compound; space group; system; method; remark; result
CdBSbS; R3m, #160; antimony monovacancy (V_Sb), at the chemical potential limit most favorable to the defect; ML-r²SCAN+rVV10 with HSE06 band edges; further charges may be stable; formation energy (E_F = E_g/2) 2.6 eV
BiS₂; C2/m, #12; chlorine substitutional on sulfur (Cl_S), at the chemical potential limit most favorable to the defect; ML-r²SCAN+rVV10 with HSE06 band edges; further charges may be stable; formation energy (E_F = E_g/2) 0.6 eV
YSc₃O₆; P2₁/m, #11; hydrogen interstitial defect (Hᵢ); an ML model of the study of a defect (r²SCAN, against HSE06's band edges); further charges may be stable; defect formation energy E_f (E_F at midgap, most favorable chemical potentials) 0.5 eV
Rb2HgS2; I4/mmm; S vacancy, in the growth that favours it most; ML-r²SCAN+rVV10 with HSE06 band edges; further charges may be stable; formation energy (E_F = E_g/2) 0.9 eV
CaMo₂O₇; P2₁, #4; tantalum substitutional on molybdenum (Ta_Mo); an ML model of the study of a defect (r²SCAN, against HSE06's band edges); further charges may be stable; defect formation energy E_f (E_F at midgap, most favorable chemical potentials) 2.2 eV
NaBa₃US₆; R-3c, #167; sulfur monovacancy (V_S), at the chemical potential limit most favorable to the defect; ML-r²SCAN+rVV10 with HSE06 band edges; further charges may be stable; formation energy (E_F = E_g/2) 0.9 eV
Sn₃SiO₈; P6₃mc, #186; iron substitutional on tin (Fe_Sn); an ML model of the study of a defect (r²SCAN, against HSE06's band edges); further charges may be stable; defect formation energy E_f (E_F at midgap, most favorable chemical potentials) 1.1 eV
Cu₂CdSiSeS₃; Cm, #8; copper monovacancy (V_Cu), at the chemical potential limit most favorable to the defect; ML-r²SCAN with HSE06 band edges; further charges may be stable; formation energy (E_F = E_g/2) 0.1 eV
CaAg₂SiSe₄; I222, #23; lithium substitutional on calcium (Li_Ca), at the chemical potential limit most favorable to the defect; ML-r²SCAN+rVV10 with HSE06 band edges; further charges may be stable; formation energy (E_F = E_g/2) -0.8 eV
Sr₂SiSe₄; P1, #1; nitrogen substitutional on selenium (N_Se), at the chemical potential limit most favorable to the defect; ML-r²SCAN with HSE06 band edges; further charges may be stable; formation energy (E_F = E_g/2) 2.1 eV
In(SeO₃)(OH); P-1, #2; fluorine substitutional on oxygen (F_O), at the chemical potential limit most favorable to the defect; ML-r²SCAN with HSE06 band edges; further charges may be stable; formation energy (E_F = E_g/2) 0.8 eV
Al₂Mo₃O₁₂; Pbcn, #60; magnesium substitutional on aluminum (Mg_Al), at the chemical potential limit most favorable to the defect; ML-r²SCAN with HSE06 band edges; further charges may be stable; formation energy (E_F = E_g/2) 0.6 eV